Estimates, from a fitted model

For each compound: ML-estimated refractive index; ML-estimated polycrystalline bulk modulus [GPa]; ML-estimated Young's modulus [GPa]; ML-estimated fundamental band gap [eV]; ML-estimated mean atomic volume [Å³]
Yb0.99Ce0.01VO4 (space group I41/amd), 1.98, 140, 151, 3.77, 12.9
KAg(BeAs)2, 3.16, 47, 81, 1.20, 19.7
Li2MoH4O6, 1.62, 25, 37.0, 4.48, 10.9
tetragonal CaSAgH (space group P4/nmm, #129), 2.44, 50, 70, 2.38, 17.0
orthorhombic NH4NiCl3 (space group Pnma, #62), 1.74, 23, 33.9, 3.48, 13.3
KAg(GeN)2, 2.48, 58, 83, 1.85, 18.6
Pb2GeBr2O3, 2.14, 35, 40.5, 3.51, 21
Ca0.75Sr0.25Sb2F12, 1.37, 22, 34.5, 6.66, 14.9
Fe2(TeO4)3, 2.18, 130, 185, 2.30, 11.8
B5Fe6O15F3, 1.96, 130, 155, 2.50, 10.2
Cs4TeAs4H10O20, 1.59, 24, 31.6, 4.61, 14.7
LiNb0.85Ir0.15In0.0024O3, 2.32, 120, 151, 2.04, 10.6
CuCr0.98Mg0.02O2, 2.48, 160, 151, 3.15, 10.9
cubic Cs0.75Tl0.25I (space group Pm-3m, #221), 1.88, 11, 15.9, 4.17, 48
SnGeO4, 1.98, 220, 291, 3.98, 10.6
LiSrF3, 1.47, 79, 111, 11.03, 11.7